Machine-learning estimates, not calculations

| crystal | method | remark | work of separation [J/m²] |
|---|---|---|---|
| NdZn(110) [Pm$\bar{3}$m]/SrMnO$_{3}$(100) [Pm$\bar{3}$m] | ML-estimated r2SCAN+rVV10 | this method failed a lab check: work of separation | 3.33 |